# Learned estimates of DFT results for possibly hypothetical materials (not calculations)

film of Cu (100) on SrMg2As2 (0001), coincidence cell 4; ML-r²SCAN+rVV10 with HSE06 band edges (remark: this method failed a lab check); ΦBn 0.64 eV
film of TaO2 (110) on Ca3SiO (110); ML-r²SCAN+rVV10 with HSE06 band edges (remark: this method failed a lab check); ΦBn 0.83 eV
film of Mo2GaC (0001) on CaO (100); ML-r²SCAN+rVV10 with HSE06 band edges (remark: this method failed a lab check); ΦBn 1.69 eV
Fm-3m TiN(100) on F-43m ZnS(100), fit 2; ML-r²SCAN+rVV10 with HSE06 band edges (remark: this method failed a lab check); ΦBn 0.88 eV
Fm-3m Cu(111) on P21/m ZrS3(001); ML-r²SCAN+rVV10 with HSE06 band edges (remark: this method failed a lab check); ΦBn 0.24 eV
film of NdHg (110) on CdF2 (110); ML-r²SCAN+rVV10 with HSE06 band edges (remark: this method failed a lab check; 4f levels left out); ΦBn -0.04 eV
Fd-3m LaRh2(100) on P2/c InNbO4(110); ML-r²SCAN+rVV10 with HSE06 band edges (remark: this method failed a lab check); ΦBn 1.03 eV
Fm-3m Pt(110) on C2/c BiVO4(110); ML-r²SCAN+rVV10 with HSE06 band edges (remark: this method failed a lab check); ΦBn 1.07 eV
film of SrTl (110) on B6O (01-12); ML-r²SCAN+rVV10 with HSE06 band edges (remark: this method failed a lab check); ΦBn 1.26 eV
Pm-3m RuAl(110) on F-43m AlSb(100); ML-r²SCAN+rVV10 with HSE06 band edges (remark: this method failed a lab check); ΦBn 1.12 eV
film of AuZn (100) on Sb2Te3 (0001); ML-r²SCAN+rVV10 with HSE06 band edges (remark: this method failed a lab check); ΦBn -0.25 eV
film of HoAs (100) on TlInS2 (0001); ML-r²SCAN+rVV10 with HSE06 band edges (remark: this method failed a lab check; 4f levels left out); ΦBn 0.37 eV
film of NbIr (110) on BaZrN2 (001); ML-r²SCAN+rVV10 with HSE06 band edges (remark: this method failed a lab check); ΦBn -0.11 eV
film of β-W (100) on InF3 (0001); ML-r²SCAN+rVV10 with HSE06 band edges (remark: this method failed a lab check); ΦBn 0.60 eV
film of Nb3Ge (111) on AlInAs2 (001) [zincblende (100)]; ML-r²SCAN+rVV10 with HSE06 band edges (remark: this method failed a lab check); ΦBn 0.65 eV
film of NiAl (110) on PbTe (110), coincidence cell 2; ML-r²SCAN+rVV10 with HSE06 band edges (remark: this method failed a lab check); ΦBn -0.31 eV
film of SrHg (100) on YInO3 (11-20); ML-r²SCAN+rVV10 with HSE06 band edges (remark: this method failed a lab check); ΦBn -0.01 eV
film of SrRuO3 (100) on PbS (100), coincidence cell 2; ML-r²SCAN+rVV10 with HSE06 band edges (remark: this method failed a lab check); ΦBn 0.08 eV
Pm-3m ScPt(111) on P42/mnm GeO2(100); ML-r²SCAN+rVV10 with HSE06 band edges (remark: this method failed a lab check); ΦBn -0.07 eV
P63/mmc Ho(10-10) on R-3m AgScO2(01-12), fit 2; ML-r²SCAN+rVV10 with HSE06 band edges (remark: this method failed a lab check; 4f levels left out); ΦBn 0.83 eV
film of TiSe2 (0001) on ZnGa2O4 (111); ML-r²SCAN+rVV10 with HSE06 band edges (remark: this method failed a lab check); ΦBn 3.25 eV
film of FeAl6 (001) on TeO2 (101); ML-r²SCAN+rVV10 with HSE06 band edges (remark: this method failed a lab check); ΦBn 1.22 eV
film of Hf (0001) on CaNb2O6 (100); ML-r²SCAN+rVV10 with HSE06 band edges (remark: this method failed a lab check); ΦBn 0.92 eV
P21/c MoO2(010) on I-4m2 KGa3(112); ML-r²SCAN+rVV10 with HSE06 band edges (remark: this method failed a lab check); ΦBn 0.47 eV
film of WN (0001) on KO (010); ML-r²SCAN+rVV10 with HSE06 band edges (remark: this method failed a lab check); ΦBn 3.22 eV
P63/mmc Re(10-11) on R-3m Ba3P2O8(0001); ML-r²SCAN+rVV10 with HSE06 band edges (remark: this method failed a lab check); ΦBn 2.77 eV
Fm-3m ScS(100) on F-43m ZnSe(111)B, fit 3; ML-r²SCAN+rVV10 with HSE06 band edges (remark: this method failed a lab check); ΦBn 0.27 eV
film of Ti2C (100) on CaS (100); ML-r²SCAN+rVV10 with HSE06 band edges (remark: this method failed a lab check); ΦBn 0.58 eV
film of Cu (111) on AgYTe2 (100); ML-r²SCAN+rVV10 with HSE06 band edges (remark: this method failed a lab check); ΦBn 0.80 eV
film of WB (001) on AlInP2 (100) [zincblende (110)]; ML-r²SCAN+rVV10 with HSE06 band edges (remark: this method failed a lab check); ΦBn 0.79 eV
film of Cu (111) on AgAlSe2 (110); ML-r²SCAN+rVV10 with HSE06 band edges (remark: this method failed a lab check); ΦBn 0.64 eV
Fm-3m Ag(111) on R-3m SrCeN2(10-14); ML-r²SCAN+rVV10 with HSE06 band edges (remark: this method failed a lab check); ΦBn 0.78 eV